| compound | symmetry | theory | enthalpy of formation [eV atom⁻¹] |
|---|---|---|---|
| triclinic C4H12F2Ga2N2O8P2 | P-1, No. 2 | ML-r2SCAN+rVV10 | -1.23 |
| La4ZrN4F2 | P-3m1 | ML-r2SCAN+rVV10 | -2.33 |